Predictions of a model fitted to DFT for known or invented materials

We ran ML-HSE06 on CrSi3P3 (R3m) and found that its predicted band gap is 0.11 eV. We ran ML-HSE06 on Mg2ZnTe3 (C2/m) and found that its predicted band gap is 2.17 eV.